Machine-learning estimates (not calculations)

We ran an ML model of a learned potential on glassy Ta0.54Si0.32Al0.14OxNy (N/(N+O) = 0.2) and found that its mass density (ρ) is 5.34 g cm⁻³.

We ran ML-r2SCAN on the Au3Cu/AlAs (001) contact and found that its interface energy per unit area is 0.48 J/m2.